Surrogate-model predictions

{"compound": "TaAs(103) [I4_1md] deposited on CrN(100) [Fm-3m]", "method": "ML-r²SCAN+rVV10", "remark": "this method failed a lab check: work of separation", "work of separation [J/m²]": 1.2}